Approximate values from a learned model:

| Compound | Space group | Theory | Result |
|---|---|---|---|
| orthorhombic AgIrO4Pt | Imma | ML-r2SCAN+U | me* 0.72 m₀ |
| hexagonal HgN3Zr4(10-12) surface | P63/mmc | ML-DFT (r2SCAN) | surface energy σ 1.84 J/m² |